Wherever a method is named below, the value is a machine-learned estimate of what it would give, not a calculation or measurement. Some random noise has been added.

In surrogate HSE06, the neutral complex binding energy associated with the nearest-neighbour configuration of an interstitial vanadium atom and substitutional Cr on the Ge site in germanium is 3.5 eV.
In the surrogate HSE06 description of a pair of adjacent defects in germanium comprising substitutional Sb on the Ge site and substitutional Ni, the binding energy (neutral pair relative to its separate neutral parts, positive if bound) is 1.1 eV.
As for Fe at an interstitial site trapped by the SnV cluster in germanium (remark: all defects neutral), the incremental interstitial binding energy with surrogate HSE06 comes out at 2.5 eV.
For substitutional Li on the Si site paired with P occupying one Si site at nearest-neighbour distance in silicon, we find the surrogate HSE06 binding energy (energy released when two neutral defects form a neutral pair) to be 2.2 eV.
For a defect pair in silicon with Mn substituting for Si next to the Mo-on-Si substitution (remark: all defects neutral), the surrogate HSE06 defect-pair binding energy is about 1.8 eV.
Density functional theory with surrogate HSE06 puts the binding energy (separated minus paired, all defects neutral) for the Br_Ge substitutional defect and Sc on the Si sublattice on neighbouring sites in SiGe, ordered as zinc blende (the real alloy is random) at about 3.2 eV.
Modelling a single B atom replacing Ge next to substitutional Li in Ge (Fd-3m) with surrogate HSE06, one finds that the neutral complex binding energy is 0.6 eV.
For the capture energy (drop in energy on adding one neutral interstitial to the neutral cluster) for Ag at an interstitial site trapped by a monovacancy with one N substituted in its first shell in Si, the surrogate HSE06 value is 4.6 eV.
In this work, the neutral-pair binding energy (positive when the pair is more stable than its separate neutral parts) for silicon with O occupying one Si site sitting right next to one S atom in place of a host Si atom at the surrogate HSE06 level is 2.2 eV.
For a system consisting of the Ni_Ge substitutional defect and one Cr atom in place of a host Ge atom in adjacent positions in the germanium lattice, the surrogate HSE06 neutral-pair binding energy (positive when the pair is more stable than its separate neutral parts) is 0.73 eV.
Method: surrogate HSE06; property: binding energy; structure: SiGe, ordered as zinc blende (the real alloy is random) with Ba occupying one Ge site sitting right next to C at an interstitial site (remark: all defects neutral); value: 1.8 eV.
Within surrogate HSE06, the binding energy (cost of moving the two defects far apart, all species neutral) for a defect pair in Ge with the P_Ge substitutional defect next to vanadium on a host lattice site comes to 1.4 eV.
Entry for Co occupying one Ge site directly beside interstitial Mn in SiGe (F-43m): surrogate HSE06 defect binding energy (pair and separate parts all uncharged, positive means bound) = 1.95 eV.
For the total vacancy-dopant binding energy of the dopant-decorated vacancy SnSe3V in silicon (remark: all defects neutral), surrogate HSE06 yields about 8.22 eV.
Surrogate HSE06 predicts the neutral binding energy (referenced to the two isolated neutral defects, positive if pairing is favoured) for an extra Hf atom between lattice sites as a nearest neighbour of Sc on the Si sublattice in SiGe (F-43m) to be 1.3 eV.
